tetragonal KCdSb in P4/nmm, #129, Cd-on-Sb antisite defect by ML-r2SCAN+rVV10 with HSE06 band edges (remark: further charges may be stable) → trap level Et − Ev (0/+1) 0.27 eV
Bi4C2F in R-3m, (11-20) surface by ML-r2SCAN meta-GGA → surface energy γ 0.34 J/m²
M'-GdTaO4(001)/c-BN(110) heterojunction by ML-r2SCAN+rVV10 with HSE06 band edges (remark: 4f levels left out) → valence band offset (film relative to the substrate) -1.77 eV
largely disordered RuY gate on ZrO2, interfacial oxygen 2 nm⁻² by ML-r2SCAN meta-GGA (remark: a learned potential made the glass) → unrelaxed Wad 4.57 J/m²